Estimates from a network trained on simulations for possibly hypothetical materials (not simulated directly):

Sr6V4CoNi5O23 (space group #2) by ML-r2SCAN+U (remark: without LO-TO splitting) => highest phonon wavenumber at q = 0 (without LO–TO splitting) 880 cm⁻¹
Ag2NiTi2Se6 (space group Cm) by ML-r2SCAN (remark: without LO-TO splitting) => highest phonon wavenumber at q = 0 (without LO–TO splitting) 294 cm⁻¹
Rb2SrP4O12 (space group I-4) by ML-PBE0 (remark: without LO-TO splitting) => highest phonon wavenumber at q = 0 (without LO–TO splitting) 1269 cm⁻¹
Zn2ScSbN4 (space group #166) by ML-r2SCAN (remark: without LO-TO splitting) => highest phonon wavenumber at q = 0 (without LO–TO splitting) 677 cm⁻¹
Na4Ca2MgSi2N6 (space group C2/m) by ML-HSEsol (remark: without LO-TO splitting) => highest phonon wavenumber at q = 0 (without LO–TO splitting) 877 cm⁻¹
PtZn4 (space group #87) by ML-r2SCAN (remark: without LO-TO splitting) => highest phonon wavenumber at q = 0 (without LO–TO splitting) 211 cm⁻¹
AlGa7As6P2 (space group P-1) by ML-r2SCANh (remark: without LO-TO splitting) => highest phonon wavenumber at q = 0 (without LO–TO splitting) 403 cm⁻¹
K4Mn3O8 (space group #155) by ML-r2SCAN+U (remark: without LO-TO splitting) => highest phonon wavenumber at q = 0 (without LO–TO splitting) 727 cm⁻¹